- Sr2Y2Si2O in I4/mmm: ML-hybrid DFT (HSE06) estimated bandgap energy 0.0 eV
- Cu2GaAsSe4 in No. 82: ML-DFT (r2SCAN) ion-clamped dielectric constant 14
- hafnium rhodium platinum silicide (Hf2Rh5PtSi) in No. 107: ML-r2SCAN, quasi-harmonic to first order mean linear thermal expansion coefficient at 300 K from r2SCAN 8 ×10⁻⁶ K⁻¹
- a-H54C32Si9O5 (density 1.895 g/cm³): ML-r2SCAN+rVV10 (remark: a learned potential made the glass) E 76 GPa
- cesium chromium selenide (Cs4CrSe4) in No. 137, (110)-oriented surface: ML-r2SCAN+rVV10 IP 3.2 eV
- Mo2N (101)/triclinic HfZrO4 (001) [baddeleyite (001)]: ML-r2SCAN+rVV10 (remark: this method failed a lab check) interfacial work of separation 2.6 J/m^2
- amorphous Co94Nb6: ML-DFT (r2SCAN) (remark: a learned potential made the glass) density 8.9 g/cm^3
- InCrSeO6 in P-31c: ML-r2SCAN, with HSE06's ε∞ static dielectric constant 11
- BaCa2SbP in No. 99: ML-r2SCAN+rVV10 me* 0.5 m_0
- lanthanum rhodium silicide (LaRhSi) in No. 129, (001)-oriented surface: ML-RPBE energy of nitrogen adsorption with the revised Perdew–Burke–Ernzerhof (RPBE) functional -1.0 eV
- intermetallic Y2Au3Ga4Al in No. 115: ML-DFT (r2SCAN) shear modulus 36 GPa
- Pd2Ge4Ga in No. 25: ML-DFT (r2SCAN) enthalpy of formation -0.2 eV per atom
- 1L WSSe (S side down) on a Nb2CS2 electrode: ML-r2SCAN+rVV10 with HSE06 band edges (remark: this method failed a lab check) Schottky barrier Φn 1.5 eV
- BaTe2 (112)/ZnTe (110) stack: ML-r2SCAN+rVV10 with HSE06 band edges valence band step from ZnTe to BaTe2 0.4 eV
- Ba4Ru2WO12 in R3m, (11-20) surface: ML-DFT (r2SCAN) IP 4.9 eV
- MgCo3Si2 in P6/mmm, (0001) surface: ML-DFT (r2SCAN) workfunction 4.3 eV
- titanium ruthenium lead oxide (TiRu2PbO8) in No. 119, (001)-oriented surface: ML-DFT (r2SCAN) workfunction 5.5 eV
- cesium lead bismuth fluoride (CsPbBiF6) in No. 107: ML-PBE0 (remark: without LO-TO splitting) maximum zone-center phonon frequency (no LO-TO splitting) 413 cm⁻¹
- lithium tin oxide (Li2Sn2O3) in No. 12: ML-r2SCAN+rVV10 shear modulus 25 GPa
- AlAs (110)/AgCuS (010) stack: ML-r2SCAN+rVV10 with HSE06 band edges valence band step from AgCuS to AlAs -0.3 eV
- intermetallic Ni2AgZn2Al in No. 123, (103)-oriented surface: ML-DFT (r2SCAN) DFT-r2SCAN H2O adsorption energy -0.5 eV
- BaHfSe2S in No. 123: ML-DFT (r2SCAN) estimated bandgap energy 0.7 eV
- TlBi15S8F32 in No. 82: ML-hybrid DFT (HSE06) estimated bandgap energy 3.1 eV
- As5S2 in No. 69: ML-r2SCAN+rVV10 plasma energy 3.4 eV